# Learned estimates of DFT results for materials that may not exist

ML-r2SCAN+rVV10 predicts that the α-W(111)/hexagonal AlN(10-10) interface (remark: this method failed a lab check) has a work of separation (WoS) of 2.93 J m⁻².
ML-r2SCAN+rVV10 predicts that the cubic Ir(111)/α-SnWO4(010) interface (remark: this method failed a lab check) has a work of separation (WoS) of 1.30 J m⁻².
ML-r2SCAN+rVV10 predicts that the fcc Pb(111)/orthorhombic Ta3N5(001) interface (remark: this method failed a lab check) has a work of separation (WoS) of 1.00 J m⁻².
ML-r2SCAN+rVV10 predicts that the trigonal Se(10-10)/cubic TaN(100) interface (remark: this method failed a lab check) has a work of separation (WoS) of 1.97 J m⁻².
ML-r2SCAN+rVV10 gives the monoclinic InTaO4(11-1)/orthorhombic Y3TaO7(110) interface (remark: this method failed a lab check) a work of separation (WoS) of 2.23 J m⁻².
ML-r2SCAN+rVV10 gives the orthorhombic BaTiO3(010)/cubic AgCl(100) interface, fit 2 (remark: this method failed a lab check) a work of separation (WoS) of 0.84 J m⁻².
ML-r2SCAN+rVV10 predicts that the tetragonal Ba2CaWO6(110)/rhombohedral BaNiF6(11-20) interface (remark: this method failed a lab check) has a work of separation (WoS) of 1.02 J m⁻².
ML-r2SCAN+rVV10 predicts that the 4H-CdBr2(0001) [4H polytype]/antifluorite Ir2P(100) interface (remark: this method failed a lab check) has a work of separation (WoS) of 0.92 J m⁻².
ML-r2SCAN+rVV10 predicts that the orthorhombic BaZnOS(110)/hexagonal WS2(0001) interface (remark: this method failed a lab check) has a work of separation (WoS) of 0.38 J m⁻².
ML-r2SCAN+rVV10 predicts that P-43m Cu3TaS4(100) on I4/mmm Mn2Au(103), fit 2 (remark: this method failed a lab check) has a work of separation (WoS) of 1.29 J m⁻².
ML-r2SCAN+rVV10 gives the orthorhombic GeSe(100)/palmierite-type Ba3V2O8(01-12) interface (remark: this method failed a lab check) a work of separation (WoS) of 0.48 J m⁻².
ML-r2SCAN+rVV10 predicts that the rhombohedral RbNdSe2(10-11)/fcc Cu(111) interface, fit 3 (remark: this method failed a lab check) has a work of separation (WoS) of 0.94 J m⁻².
ML-r2SCAN+rVV10 predicts that the pyrite-type RuSe2(100)/tetragonal PbTiO3(100) interface (remark: this method failed a lab check) has a work of separation (WoS) of 0.73 J m⁻².
ML-r2SCAN+rVV10 gives the cubic Mg3NF3(100)/cubic C(110) interface, fit 2 (remark: this method failed a lab check) a work of separation (WoS) of 1.11 J m⁻².
ML-r2SCAN+rVV10 predicts that Cmcm Hf3AlN(001) on F-43m CuBr(100) (remark: this method failed a lab check) has a work of separation (WoS) of 2.14 J m⁻².
ML-r2SCAN+rVV10 predicts that the cubic SrSe(100)/orthorhombic SrZnO2(001) interface, fit 2 (remark: this method failed a lab check) has a work of separation (WoS) of 0.86 J m⁻².
ML-r2SCAN+rVV10 predicts that the α-Nd2S3(101)/cation-ordered rock-salt Li3NbO4(110) interface (remark: this method failed a lab check) has a work of separation (WoS) of 0.79 J m⁻².
ML-r2SCAN+rVV10 gives the half-Heusler LiAlSi(110)/tetragonal CaO2(001) interface (remark: this method failed a lab check) a work of separation (WoS) of 4.73 J m⁻².
ML-r2SCAN+rVV10 gives the orthorhombic Rb2ZnCl4(001)/CaSiN2(01-12) [R-3m] interface, fit 2 (remark: this method failed a lab check) a work of separation (WoS) of 0.42 J m⁻².
ML-r2SCAN+rVV10 gives the orthorhombic Co2Si(001)/cubic SrZrO3(100) interface, fit 3 (remark: this method failed a lab check) a work of separation (WoS) of 1.61 J m⁻².
ML-r2SCAN+rVV10 gives the cubic VH2(111)/cubic NiAl(110) interface (remark: this method failed a lab check) a work of separation (WoS) of 2.25 J m⁻².
ML-r2SCAN+rVV10 gives Fm-3m LiBr(100) on F-43m AlSb(100) (remark: this method failed a lab check) a work of separation (WoS) of 0.33 J m⁻².
ML-r2SCAN+rVV10 gives the α-SnWO4(010)/tetragonal La2O2Te(103) interface (remark: this method failed a lab check) a work of separation (WoS) of 0.58 J m⁻².
ML-r2SCAN+rVV10 predicts that the hexagonal AuSn(10-10)/orthorhombic PtO2(010) interface (remark: this method failed a lab check) has a work of separation (WoS) of 2.30 J m⁻².